README: all listed values are machine-learned estimates of what the stated method would give and should not be cited as calculations or measurements. Some random noise has been added.

The table lists the surrogate r²SCAN segregation energy per atom (most stable interface position minus a position inside the semiconductor) for the YGa6/SiGe(100) interface with one Sc atom in an interstitial position (remark: an idealized interface) as -1.53 eV.
The short answer is that the surrogate r²SCAN segregation energy (best interface site versus semiconductor bulk, negative values favour pile-up) for an extra Nb atom between lattice sites at the boundary between Si(110) and a film of Hf2Cu (relaxed from COD 1524980) (remark: an idealized interface) is -1.7 eV.
As for interstitial Sc where MoN (rock salt) meets Si(100) (remark: an idealized interface), the segregation energy per dopant atom with surrogate r²SCAN comes out at -2.4 eV.
The surrogate r²SCAN number for the segregation energy of the Co interstitial at the interface of PtZn (relaxed from COD 1522602) on Si(100) (remark: an idealized interface) is about -2.07 eV.
Going by surrogate r²SCAN, the interface segregation energy (referenced to the dopant inside the semiconductor, negative if the best interface site attracts it) for N at a site normally held by Ge in the interfacial region of amorphous Al2Si2O7/Ge(100) (remark: an idealized interface; a learned potential made the glass) should be about -1.07 eV.
With exchange and correlation described by surrogate r²SCAN, the energy of segregation (dopant at the optimal interface site minus dopant in the semiconductor) for a single Mo interstitial at the interface of PtIn2 on Ge(100) (remark: an idealized interface) is -2.4 eV.
The surrogate r²SCAN data give the energy of segregation (dopant at the optimal interface site minus dopant in the semiconductor) for interstitial Zr at the interface that Ge(100) forms with Yb3Si5 (AlB2 type with ordered vacancies) (remark: an idealized interface) as -1.4 eV.
The surrogate r²SCAN result for the bulk-to-interface segregation energy of the W_i defect placed at the CuAl-on-Si(110) interface (remark: an idealized interface) is -2.4 eV.
With the surrogate r²SCAN functional, the bulk-to-interface transfer energy (dopant energy at the best interface site minus that in the semiconductor) for Be on the Ge sublattice placed at the CoSi2-on-Ge(110) interface (remark: an idealized interface) works out to -1.0 eV.
The entry for an interface between VGe2 and Ge(110) containing an extra Fe atom between lattice sites (remark: an idealized interface) records the surrogate r²SCAN dopant segregation energy (best interface site relative to the semiconductor interior, negative if the interface is preferred) as -3.3 eV.
Evaluating the segregation energy (final minus initial energy as the dopant leaves the semiconductor interior for the best interface site) for amorphous Ta0.8B0.2O2.3 on Si3Ge(001) with Bi on the Si sublattice at the interface (remark: an idealized interface; a learned potential made the glass) with surrogate r²SCAN gives -1.0 eV.
In the case of an extra Au atom between lattice sites where BaGe6 meets Si(110) (remark: an idealized interface), the solute segregation energy (energy with the dopant at its preferred interface site less that with it in the semiconductor) from surrogate r²SCAN is -2.8 eV.
For a system consisting of B on the Si sublattice at the NbB2/Si(110) interface (remark: an idealized interface), the surrogate r²SCAN best-site segregation energy (interface minus semiconductor interior) is about -0.93 eV.
